Surrogate-model predictions

α-Al2O3, C_O substitution paired with Ni substituting for Al; ML-estimated HSE06 (remark: shallow levels aren't counted); +5/+3 ionization level above the VBM 1.15 eV
wurtzite BeO, B on Be's site next to In on Be's site; ML-predicted HSE06 (remark: shallow levels aren't counted); -4/-5 thermodynamic level (from VBM) 9.4 eV
BN (F-43m), P in place of one B atom paired with interstitial H; surrogate HSE06 (remark: shallow levels aren't counted); energy of the +3/+1 transition above the valence band top 1.63 eV
C-type Sc2O3, Mn_Sc substitution paired with a Be interstitial; estimated HSE06 (remark: shallow levels aren't counted); transition level above valence band (+3/+2) 1.06 eV